Ag2CuS2SrTe2 (No. 160)
functional: ML-r²SCAN
modulus of rigidity: 12 GPa

a-Ga–As–Te (7 at.% Ga, 42 at.% As and 51 at.% Te)
functional: ML-r2SCAN+D3
remark: a learned potential made the glass
predicted bandgap energy with band tails omitted: 1.0 eV

AsSbSe4 (No. 8)
functional: ML-r2SCAN+rVV10
predicted energy band gap: 0.5 eV

Mg3Pt2Tm2Y (No. 115)
functional: ML-r²SCAN
plasma energy ħω_p: 3.5 eV

NScTi2 (No. 65)
functional: ML-r²SCAN
mean linear CTE at 300 K: 7 ppm/°C

In6Sr5 (No. 187), (0001) face
functional: ML-r²SCAN
work function: 2.6 eV

Ta7BiP (Pm)
functional: ML-r²SCAN
E_f: -0.2 eV/atom

amorphous Sb63Te37
functional: ML-r2SCAN with HSE06's shift
remark: a learned potential made the glass; this method failed a lab check
predicted Tauc optical gap: 0.3 eV

GdNiP (No. 187), neutral Vac_{Gd} center, in the gadolinium-rich limit
functional: ML-r²SCAN
formation energy E_f: 4.6 eV

AuBa2Cs4O12Sn3 (No. 139), (100) face
functional: ML-r²SCAN
E_surf: 0.6 J m⁻²

Cd3F2S2 (No. 199)
functional: ML-r2SCAN and r2SCAN+rVV10
high-frequency dielectric constant: 4.6

Ca5Ge3 on AlGaAs2(001)
functional: ML-r²SCAN
interface energy per unit area: -0.6 J m⁻²